Estimated by a model fitted to DFT

surrogate HSE06 gives interstitial Li next to interstitial O in monoclinic HfO2 (remark: shallow levels aren't counted) a +1/-1 level, VBM-referenced of 2.12 eV. ML-HSE06 predicts that the Nb_C-N_i pair in 4H-SiC has a stabilization energy of the pair in Nb_C(+1) + N_i(-1) → Nb_C–N_i(0) of 1.52 eV. ML-HSE06 predicts that interstitial manganese beside titanium on the aluminum site in α-Al2O3 (remark: shallow levels aren't counted) has a transition level above valence band (+2/+1) of 3.46 eV.